Surrogate-model predictions for materials that may not exist:

ML-r²SCAN shifted to the HSE06 gap run on monoclinic RbMn(CN)3 (space group #14) finished: direct optical absorption onset E_onset at 10 μm⁻¹ = 2.55 eV
ML-r²SCAN+rVV10 shifted to the HSE06 gap run on rhombohedral CaSr8As6 (space group #148) finished: direct optical absorption onset E_onset at 10 μm⁻¹ = 2.27 eV
ML-r²SCAN shifted to the HSE06 gap run on triclinic Sr2SnGe3(PO4)6 (space group #2) finished: direct optical absorption onset E_onset at 10 μm⁻¹ = 6.84 eV
ML-r²SCAN shifted to the HSE06 gap run on rhombohedral CaY2SnO6 (space group #146) finished: direct optical absorption onset E_onset at 10 μm⁻¹ = 6.10 eV